Properties predicted by machine learning for materials that may not exist.

With ML-r2SCAN, we obtain for tetragonal RhNiTiP in No. 119 a rigidity modulus of 67 GPa.